Estimates, from a fitted model

Columns: ML-estimated atomic volume [Å³ per atom]; ML-estimated bulk modulus [GPa]; ML-estimated room-temperature thermal conductivity [W/(cm K)]; ML-estimated formation enthalpy [eV/at.]; ML-estimated highest optical phonon frequency [THz]
Lu2SrSi3O10: 12.72 129 0.0277 -3.50 32.1
Li3MnN5O11: 11.26 31.9 0.0170 -0.90 45.5
ZrHo2O5: 13.78 151 0.0347 -3.89 22.3
GdAs2: 22.4 75 0.0229 -1.07 7.19
CeBPd2: 16.52 117 0.137 -0.65 15.4
GaLi4SbNO4F [Pna21]: 11.87 56 0.0189 -1.96 28.9
RuDy3Cl3O6: 15.66 84 0.0201 -2.77 22.9
Cd0.9Fe0.1SeCH4N: 12.63 17.8 0.0130 -0.19 80.9